Mg6TiSe8 (Fm-3m); ML-r²SCAN+rVV10; bulk modulus B0 61 GPa
a-Si27.6Sr11.3O50.8N10.4; ML-HSE06 (remark: a learned potential made the glass); estimated gap with tail states 4.50 eV